1. Sr₅Li₃CaSb₄P (Cmc2₁): ML-r2SCAN+SOC valence spin splitting coefficient α 0.163 eV Å
2. Ta₁₀MoB₄C₉ (P-3m1): ML-r²SCAN elastic constant (C33) 570 GPa
3. LiKHPO₃ (C2): ML-r2SCAN+rVV10 longitudinal sound speed 5.1 km/s
4. Fe₃Pt₅Se₈ (iron platinum selenide) (Pmmm): ML-HSE06 density 8.8 g/cm³
5. MnErAlSe4 (I-4): ML-r2SCAN+rVV10 mean phonon frequency 162 cm-1
6. ZnB5O7Cl3 (Cmc21): ML-r²SCAN largest longitudinal g 79 mV m/N
7. amorphous Zn₂₂.₅W₈Ge₇.₆O₆₁.₈: ML-r2SCAN with HSE06's shift (remark: a learned potential made the glass; this method failed a lab check) refractive index at 633 nm 1.93
8. tetragonal PbTiO₃ (100) with a rhombohedral PdCoO₂ (01-12) overlayer: ML-r2SCAN+rVV10 shortest distance across 1.9 Å
9. SrSnF4 (P-1): ML-r2SCAN shifted to the HSE06 gap refractive index at 589 nm (along c) 1.7
10. Ca₃Ti₂Si₄O₁₄ (C2/c): ML-r2SCAN+U estimated least direct gap slope with log volume 0.8 eV
11. NaIrGa6 (P4/mmm): ML-r²SCAN lead of parallel spins over the best other order 0 meV per magnetic atom
12. BaFe₂OTe₃ (Pmc2₁): ML-r²SCAN magnetisation 0.00 T
13. Bi4Se3 (R-3m): ML-r2SCAN+rVV10 vibrational free energy (50 K) 15 meV/atom
14. Mg-Zr-Al-Sn compound Mg₁₂Zr₃AlSn₈ (Cmmm): ML-r²SCAN elastic constant (C12) 39 GPa
15. Sr₂ZnF₆ (strontium zinc fluoride) (Cmce): ML-r²SCAN estimated least direct gap 5.8 eV
16. Ba₃CuNb₂O₉ (barium copper niobium oxide) (P-3m1): ML-r²SCAN ionic permittivity 45